compound & space group & theory & second-order elastic constant C33 [GPa] \\
\hline
Co6PtIr & P63/mmc & ML-r2SCAN & 392 \\
CsHfF5 & Cmce & ML-r2SCAN & 85 \\